# ML estimates for real and hypothetical materials

Within ML-r2SCAN+rVV10, rhombohedral Ba₃Bi₂Te₂Se₄ (R3̄m, No. 166) is found to have a basal-plane hole effective mass of 0.58 m_0.

rhombohedral Rb₄ZnP₂ (rubidium zinc phosphide) (R3̄m, No. 166) was studied in ML-r2SCAN+rVV10, where its basal-plane hole effective mass equals 2.73 m_0.